# Neural-network predictions for materials that may not exist (not first-principles results)

We ran ML-r2SCAN+rVV10 on RbSnP2S7 (C2) and found that its κL (avg., isotopically pure, 300 K, r2SCAN-BTE) is 0.51 W/m-K.
When rhombohedral AuSI (R3̄m) (300 K) is calculated with ML-r2SCAN+rVV10, the phonon thermal conductivity of the isotopically pure crystal is 2.92 W/m-K.